# Estimates from a network trained on simulations (not first-principles results)

Within ML-r²SCAN with hybrid band edges, GaN covered by Si0.9N0.1O1.95 (remark: a learned potential made the glass; this method failed a lab check) is found to have an electron barrier height of 3.90 eV.

Within ML-r2SCAN, amorphous Sn0.34V0.24S0.23Te0.19 (remark: a learned potential made the glass) is found to have an ε(0) of 28.0.

the V-Ni-Pt compound VNiPt in Pmmn was studied in ML-r2SCAN, where its free-carrier plasma frequency equals 4.10 eV.

Within ML-r2SCAN, Ca3Sn16O23 (calcium tin oxide) in Cmmm (remark: without LO-TO splitting) is found to have a highest optical phonon frequency at Γ of 662 1/cm.

monolayer SnO on Hf(0001) was studied in ML-r²SCAN+rVV10 with HSE06 band edges (remark: this method failed a lab check), where its n-type barrier height equals 1.60 eV.

Fm-3m SnTe(111) on P-3m1 La2O3(0001) was studied in ML-r²SCAN+rVV10 with HSE06 band edges, where its valence-band offset (film minus the substrate) equals 2.97 eV.

Within ML-r2SCAN, CoIr2 in Pnma is found to have a compression modulus of 303 GPa.

LaPb3(110) [Pm-3m]/AgCu2PS4(010) [Pmn21] was studied in ML-r²SCAN+rVV10 with HSE06 band edges (remark: this method failed a lab check), where its n-type barrier height equals 1.14 eV.

La2InCu3 in Fmmm was studied in ML-r2SCAN, where its resistivity ρ at 300 K equals 64 μΩ-cm.

amorphous Hf38Ta33Ge29 oxide was studied in ML-r2SCAN (remark: a learned potential made the glass), where its ε(0) equals 14.0.

Within ML-r2SCAN, BaGe2O2 in C2/c is found to have an electronic contribution to the dielectric constant from r2SCAN of 6.80.

A S-site vacancy (V(S)) in Mg2SrSe2S in Cmc21 was studied in ML-r²SCAN with HSE06 band edges (remark: further charges may be stable), where its charge-state transition level (0/−1) referenced to the VBM equals 3.77 eV.

Within ML-r²SCAN+rVV10, amorphous Si0.59B0.3Sr0.11O1.74 (remark: a learned potential made the glass) is found to have a density of 2.44 g/cm³.

amorphous Ge60La25Sc15 oxide was studied in an ML model of a learned potential, where its density equals 4.44 g/cm³.

the Ba-Co-Ga compound BaCo2Ga9 in P6/mmm was studied in ML-r2SCAN, where its shear modulus G equals 56 GPa.

the junction between Ge and In0.875Ga0.125As0.75P0.25 (substrate: GaAs(110)) was studied in ML-HSE06 with spin–orbit coupling (remark: this method failed a lab check), where its valence-band offset (first layer minus the second layer) equals 0.32 eV.

Within an ML model of a learned potential, amorphous Si0.4Ti0.32Sc0.28O1.86 is found to have a density of 3.19 g/cm³.

Within ML-HSE06, the (121) ErBi2O4Br surface in P1 (from the bulk band edges) (remark: 4f levels left out) is found to have an IP of 6.52 eV.

In0.1875Al0.6875Ga0.125P/AlAs0.5625Sb0.4375 on GaAs(001) was studied in ML-HSE06 with spin–orbit coupling (remark: this method failed a lab check), where its conduction-band offset (second layer minus the first layer) equals 0.14 eV.

Within ML-r²SCAN+rVV10, amorphous Zr53Hf34La13 oxide (remark: a learned potential made the glass) is found to have a Young's modulus (Y) of 131 GPa.

Nd8AlCr7O24 (neodymium aluminum chromium oxide) in P-1 was studied in ML-r²SCAN+U+rVV10, where its ΔEf equals -3.24 eV atom⁻¹.

Within ML-r²SCAN+rVV10 with HSE06 band edges, ML arsenene/W(111) (remark: this method failed a lab check) is found to have an n-type barrier height of 1.19 eV.

Within ML-r2SCAN, ZrReSi (zirconium rhenium silicide) in P4/nmm is found to have a shear modulus G of 98 GPa.

N at the S position (N(S)) in Al4(La2S6)3 in C2 (growth conditions giving the lowest defect formation energy) was studied in ML-r²SCAN+rVV10 with HSE06 band edges (remark: further charges may be stable), where its formation energy with the Fermi level at midgap equals 2.49 eV.

Within ML-r2SCAN, LaNi2GeAs in P4/nmm is found to have a shear modulus G of 62 GPa.

Within ML-r²SCAN+rVV10 with HSE06 band edges, Mg2Sn(111) [Fm-3m] on top of SiC(110) [F-43m], coincidence cell 2 is found to have a valence-band offset (film minus the substrate) of 1.66 eV.

P-3m1 PtS2(0001) on R-3m NaScO2(0001) was studied in ML-r²SCAN+rVV10 (remark: this method failed a lab check), where its separation work equals 0.44 J/m2.

CaMgCo2Ge2 (calcium magnesium cobalt germanide) in P-3m1 was studied in ML-r2SCAN, where its resistivity ρ at 300 K equals 22.3 μΩ-cm.

Within ML-r2SCAN, the La-Pd-Al compound La2PdAl3 in Pmm2 is found to have a compression modulus of 67 GPa.

Within ML-r²SCAN+rVV10, OsMo2Se4 (osmium molybdenum selenide) in P-1 is found to have a shear modulus G of 34.7 GPa.

Within ML-r2SCAN, In2WO4 (indium tungsten oxide) in Fd-3m is found to have a me* of 1.04 m₀.

Within ML-r²SCAN+rVV10 with HSE06 band edges, Sb2Se3(100) [Pnma] on top of Sr3Ti2O7(001) [I4/mmm] is found to have a valence-band offset (film minus the substrate) of -0.08 eV.